Machine-learning estimates, not calculations

[estimated HSE06] monoclinic HfO2, defect pair of a substitutional rhenium impurity at the hafnium site and a vanadium interstitial (remark: shallow levels aren't counted): (+/2+) CTL above the VBM = 3.26 eV